* cubic ZnAl2O4(111)/chalcopyrite CuAlTe2(110) heterojunction: ML-r2SCAN+rVV10 with HSE06 band edges conduction band lineup (ZnAl2O4 measured from CuAlTe2) 1.1 eV